# Estimates from a network trained on simulations for real and hypothetical materials

| Compound | Space group | Case | Functional | Result |
|---|---|---|---|---|
| Y5IrCu4 | P4/mmm, No. 123 | - | ML-r²SCAN | formation energy -0.35 eV atom⁻¹ |
| Pr2MgIr2 | Immm, No. 71 | (001) facet | ML-RPBE | OOH adsorption energy using the revised PBE functional of Hammer, Hansen and Nørskov 1.68 eV |